At the ML-r2SCAN+rVV10 level, Cs2YAcTe4 in P2/m, No. 10 shows an electron effective mass m* of 0.51 m₀.

At the ML-r2SCAN+rVV10 level, Ba2MoO5 in Pnma, No. 62 shows an electron effective mass m* of 2.32 m₀.

According to ML-r²SCAN, Sc3GaSn6O14 in Fmmm, No. 69 has an electron effective mass m* of 0.61 m₀.

According to ML-r2SCAN+rVV10, Bi2ZrS5 in Cmcm has an electron effective mass m* of 0.58 m₀.

At the ML-r²SCAN level, Lu(SeO3)F in P21/c, No. 14 shows an electron effective mass m* of 1.82 m₀.

According to ML-r2SCAN+rVV10, Ti2H5N11O2 in P-1 has an electron effective mass m* of 5.9 m₀.

At the ML-r2SCAN+rVV10 level, As7PH48C16N8 in Pmn21, No. 31 shows an electron effective mass m* of 1.93 m₀.

According to ML-r²SCAN, HoBi2O4Br in Pnma, No. 62 has an electron effective mass m* of 0.35 m₀.

According to ML-r²SCAN, AuAsF6 in Ia-3, No. 206 has an electron effective mass m* of 0.57 m₀.

According to ML-r2SCAN+rVV10, TlAgZrSe3 in P21/m, No. 11 has an electron effective mass m* of 0.79 m₀.

According to ML-r2SCAN+rVV10, SiNF in Pca21, No. 29 has an electron effective mass m* of 0.55 m₀.

According to ML-r²SCAN, K3Ba3BiB2O9 in P21/m, No. 11 has an electron effective mass m* of 1.54 m₀.